# Neural-network predictions for materials that may not exist

non-crystalline La0.71Ti0.29O1.65 by ML-r2SCAN+rVV10 (remark: a learned potential made the glass) => formation energy -3.66 eV/atom
non-crystalline As0.41Se0.36Te0.23 by ML-r2SCAN+rVV10 (remark: a learned potential made the glass) => formation energy 0.03 eV/atom
non-crystalline Al0.51Si0.23Zr0.19Ta0.07O1.78 by ML-r2SCAN+rVV10 (remark: a learned potential made the glass) => formation energy -3.21 eV/atom
non-crystalline Hf0.42Ta0.35Si0.15Zr0.08O2.17 by ML-r2SCAN+rVV10 (remark: a learned potential made the glass) => formation energy -3.33 eV/atom
a-Al0.68B0.19Ta0.13 by ML-DFT-r2SCAN (remark: a learned potential made the glass) => formation energy 0.01 eV/atom
non-crystalline Zr0.63H0.37 (density 1.821 g/cm³) by ML-r2SCAN+rVV10 (remark: a learned potential made the glass) => formation energy -0.33 eV/atom
a-Co0.5Cu0.27Ta0.23 by ML-DFT-r2SCAN (remark: a learned potential made the glass) => formation energy 0.10 eV/atom
non-crystalline Zn0.6Nb0.21W0.19O1.7 by ML-r2SCAN+rVV10 (remark: a learned potential made the glass) => formation energy -2.12 eV/atom